The numbers that follow are not calculations or measurements: all are machine-learned estimates of what the specified method would give. Some random noise has been added.

Checked the estimated r2SCAN meta-GGA segregation energy (best interface site versus semiconductor bulk, negative values favour pile-up) for the Rh2Si/Si(111) interface with one N atom in an interstitial position (remark: an idealized interface) and got -1.8 eV.
In the case of a layer of Zn(0001) on a substrate of orthorhombic perovskite-structured LaScO3(100) with an amount of Cl equivalent to 0.77 ML sandwiched between them (remark: this method failed a lab check: a work of adhesion's change between two substrates), the interfacial work of separation from estimated r²SCAN+rVV10 is 1.0 J/m^2.
In the case of interstitial F next to interstitial Pt in rutile SnO2 (P42/mnm), the binding energy (positive if they attract) (between neutral defects) from estimated HSE06 hybrid DFT is 3.0 eV.
The estimated r2SCAN meta-GGA prediction for the segregation energy (final minus initial energy as the dopant leaves the semiconductor interior for the best interface site) of Al substituting for Ge at the Au/Ge(100) interface (remark: an idealized interface) is -0.4 eV.
With exchange and correlation described by estimated r2SCAN meta-GGA, the relaxed separation energy per unit area for anti-anatase-structured Mo2N(001) coated with Mo(110), with B at 1/2 monolayer coverage at the boundary (remark: not checked against measurements) is 3.92 J/m^2.
Method: estimated r2SCAN meta-GGA; property: segregation energy (negative when the best interface site is more stable than a site inside the semiconductor); structure: substitutional Sb at the plane of contact between ZrGa and Si(110) (remark: an idealized interface); value: -1.0 eV.
In this work, the relaxed interfacial work of separation for Ir(111) bonded to rutile-structured OsO2(110) with P at an areal density of 11.6 nm^-2 in between (remark: not checked against measurements) at the estimated r2SCAN meta-GGA level is about 1.42 J/m^2.
Method: estimated HSE06 hybrid DFT; property: pair binding energy; structure: an extra Co atom on the monolayer in the first coordination shell of an adsorbed Ta atom in 1L-WS2 (remark: all defects neutral); value: 2.13 eV.
